Surrogate-model predictions

Compound & Functional & Remark & Result \\
\hline
I41/amd GdVO4(100) on P21/m V2O5(001) & ML-r²SCAN+rVV10 & - & ideal work of separation (W_sep) 0.69 J/m² \\
Fd-3m LuRh2(111) on Pm-3m YbHg(111) & ML-r²SCAN+rVV10 & - & ideal work of separation (W_sep) 3.14 J/m² \\
P212121 BeO2H2(001) on Fm-3m CaTe(100) & ML-r²SCAN+rVV10 & - & ideal work of separation (W_sep) 0.86 J/m² \\
GaAs(110)/RuGe(110) junction & ML-r²SCAN+rVV10 & - & ideal work of separation (W_sep) 1.43 J/m² \\
TbTe(100)/Cu2CdSiTe4(001) junction & ML-r²SCAN+rVV10 & this method failed a lab check: work of separation & ideal work of separation (W_sep) 0.87 J/m² \\
Nb2Se9(001)/K2Te(110) junction & ML-r²SCAN+rVV10 & - & ideal work of separation (W_sep) 0.35 J/m² \\
YZn(100)/Nb3B4(001) junction & ML-r²SCAN+rVV10 & - & ideal work of separation (W_sep) 3.56 J/m² \\
Ag(001)–Zr-terminated 211 MAX-type Zr2SnC(0001) interface & ML-r²SCAN+rVV10 & this method has passed no lab check, and failed one on pairs that react & separation work 3.14 J/m² \\
Pb(111)/Nb3Se4(11-20) junction & ML-r²SCAN+rVV10 & - & ideal work of separation (W_sep) 0.68 J/m² \\
Nb3S4(10-10)/MgSb2O6(001) junction & ML-r²SCAN+rVV10 & this method failed a lab check: work of separation & ideal work of separation (W_sep) 2.19 J/m² \\
YAg(110)/MoC(11-20) junction & ML-r²SCAN+rVV10 & - & ideal work of separation (W_sep) 3.67 J/m² \\
Nb2AlC(0001)/TaB(111) junction & ML-r²SCAN+rVV10 & - & ideal work of separation (W_sep) 5.45 J/m² \\
LaNi2(110)/Al(100) junction & ML-r²SCAN+rVV10 & - & ideal work of separation (W_sep) 2.94 J/m² \\
Cu(110)/TaSb2(20-1) junction & ML-r²SCAN+rVV10 & - & ideal work of separation (W_sep) 2.2 J/m² \\
LaRh(111)/CoGe2(110) junction & ML-r²SCAN+rVV10 & - & ideal work of separation (W_sep) 2.65 J/m² \\
Au(110)/Ti6Ge5(011) junction & ML-r²SCAN+rVV10 & - & ideal work of separation (W_sep) 3.39 J/m² \\
Im-3m Li(100) on P4/mmm FePd(101) & ML-r²SCAN+rVV10 & - & ideal work of separation (W_sep) 2.3 J/m² \\
CuAu(101)–wurtzite-type BeO(10−10) interface & ML-r²SCAN+rVV10 & this method failed a lab check: a work of adhesion's change between two substrates & separation work 0.54 J/m² \\
Pnnm RuP2(010) on P-3m1 Sm2O2S(01-11) & ML-r²SCAN+rVV10 & - & ideal work of separation (W_sep) 0.83 J/m² \\
Fd-3m Si(110) on Ibam SiS2(010) & ML-r²SCAN+rVV10 & - & ideal work of separation (W_sep) 0.2 J/m² \\
P63/mmc Mo2GaC(0001) on Fd-3m LuIr2(110) & ML-r²SCAN+rVV10 & - & ideal work of separation (W_sep) 5.2 J/m² \\
Ni3C(11-23)/K3AuO(110) junction & ML-r²SCAN+rVV10 & this method failed a lab check: work of separation & ideal work of separation (W_sep) 0.75 J/m² \\
PtCoO2(01-12)/Co2MnSi(111) junction & ML-r²SCAN+rVV10 & - & ideal work of separation (W_sep) 3.13 J/m² \\
BaAu2O4(101)/MgF2(110) junction & ML-r²SCAN+rVV10 & - & ideal work of separation (W_sep) 0.82 J/m² \\